ML-r2SCAN+rVV10 predicts that Cmcm InI(111) on Fm-3m HfO2(110) (remark: this method failed a lab check) has an ideal work of separation (W_sep) of 0.82 J m⁻². ML-r2SCAN+rVV10 gives tetragonal TaMoN (001)/tetragonal CuGaSe2 (101) (remark: this method failed a lab check) an ideal work of separation (W_sep) of 1.02 J m⁻². ML-r2SCAN+rVV10 predicts that orthorhombic CuSe2 (010)/orthorhombic InI (010) (remark: this method failed a lab check) has an ideal work of separation (W_sep) of 0.35 J m⁻². ML-r2SCAN+rVV10 predicts that monoclinic SrBiO3 (011)/cubic Rb2TeCl6 (111) (remark: this method failed a lab check) has an ideal work of separation (W_sep) of 0.41 J m⁻². ML-r2SCAN+rVV10 predicts that cubic Fe (110)/rhombohedral NaInS2 (10-14) (remark: this method failed a lab check) has an ideal work of separation (W_sep) of 1.72 J m⁻². ML-r2SCAN+rVV10 gives orthorhombic PdSe2 (001)/tetragonal WO3 (001) (remark: this method failed a lab check) an ideal work of separation (W_sep) of 0.30 J m⁻². ML-r2SCAN+rVV10 predicts that cubic Dy2O3 (110)/cubic Cu (100) (remark: this method failed a lab check) has an ideal work of separation (W_sep) of 1.38 J m⁻². ML-r2SCAN+rVV10 gives monoclinic ScTaO4 (010)/rhombohedral NaHoS2 (10-14) (remark: this method failed a lab check) an ideal work of separation (W_sep) of 1.04 J m⁻². ML-r2SCAN+rVV10 gives P42/mnm CrO2(110) on Pm-3m LaZn(110) (remark: this method failed a lab check) an ideal work of separation (W_sep) of 4.16 J m⁻². ML-r2SCAN+rVV10 predicts that rhombohedral CuRhO2 (10-14)/rhombohedral MgCN2 (01-12) (remark: this method failed a lab check) has an ideal work of separation (W_sep) of 1.13 J m⁻². ML-r2SCAN+rVV10 predicts that hexagonal InN (11-20)/hexagonal Ba4Ta2O9 (10-12) (remark: this method failed a lab check) has an ideal work of separation (W_sep) of 1.03 J m⁻². ML-r2SCAN+rVV10 predicts that cubic Pt (110)/monoclinic TaON (100) (remark: this method failed a lab check) has an ideal work of separation (W_sep) of 1.84 J m⁻². ML-r2SCAN+rVV10 predicts that cubic SrTe (100)/cubic ZrOS (110) (remark: this method failed a lab check) has an ideal work of separation (W_sep) of 0.63 J m⁻². ML-r2SCAN+rVV10 predicts that monoclinic Y2Si2O7 (110)/tetragonal Sm2O2Te (101) (remark: this method failed a lab check) has an ideal work of separation (W_sep) of 1.22 J m⁻². ML-r2SCAN+rVV10 gives TiSi2 (010) [Cmcm]/cubic Rb2Te (111) (remark: this method failed a lab check) an ideal work of separation (W_sep) of 0.48 J m⁻². ML-r2SCAN+rVV10 gives I4/mcm V5Si3(110) on Pm-3m SmRh(100) (remark: this method failed a lab check) an ideal work of separation (W_sep) of 4.55 J m⁻².